# Machine-learning estimates for known or invented materials (not calculations)

The (015) surface of BaGd2MgO5 in Immm was studied in ML-r²SCAN+U+rVV10, where its E_surf equals 1.3 J m-2.
The (100) surface of CeTi2O6 in C2/m (from the bulk band edges) was studied in ML-HSE06, where its IP equals 8.4 eV.
Within ML-r²SCAN+rVV10, LiCr₆FeCu₈ in Pm3̄m is found to have a bulk elastic modulus of 129 GPa.
The (010) surface of SnSi23O48 in Cmmm (from the bulk band edges) was studied in ML-r²SCAN+U, where its IP equals 8.2 eV.
Within ML-r²SCAN+rVV10, V_Se⁰ in ordered YTe₀.₂₅Se₀.₇₅ in P6₃/mmc (Se-rich) is found to have a defect formation enthalpy ΔH_f of 4.6 eV.
Within ML-r²SCAN, a Re₃Zr electrode on amorphous Al₂O₃, interfacial oxygen 2 nm⁻² (remark: a learned potential made the glass) is found to have an unrelaxed work of separation of 2.9 J m-2.
Within ML-HSE06, Ti₃V₂Bi₁₈Ru in C2/m is found to have a predicted energy band gap of 0.0 eV.
Within ML-r²SCAN, Ir3Sb on amorphous ZrO2 (remark: a learned potential made the glass; this method failed a lab check) is found to have an eWF of 4.7 eV.